Rough figures, taken from calculations and perturbed at random

approximate hybrid DFT (HSE06) predicts that Al on Zr's site next to Ti on Hf's site in HfZrO4 (Pc) (an ordered alloy) (remark: the host may rearrange around Al_Zr–Ti_Hf(+2); the host may rearrange around Al_Zr(+1)) has a binding energy (positive if they attract) (Al_Zr(+1) + Ti_Hf(+1) → Al_Zr–Ti_Hf(+2)) of -0.12 eV.
approximate hybrid DFT (HSE06) predicts that the F_O–Be_Ga complex in beta-Ga₂O₃ (#12) has a binding energy (positive if they attract) (Fermi level at mid-gap) of 1.25 eV.
approximate hybrid DFT (HSE06) gives the Hf_Si–C_O complex in low quartz (SiO₂) (remark: C_O–Hf_Si(-1) has rearranged away from the named sites; C_O–Hf_Si(-2) has rearranged away from the named sites) a transition level below conduction band (-1/-2) of 2.86 eV.
approximate hybrid DFT (HSE06) predicts that the Nᵢ–S_N complex in AlN has a binding energy (positive if they attract) (Fermi level at mid-gap) of 0.82 eV.